Predictions of a model fitted to DFT (not first-principles results):

With ML-r2SCAN+D3, we obtain for amorphous Sb17As4Te60S19 (remark: a learned potential made the glass) an estimated band gap excluding tail states of 1.0 eV.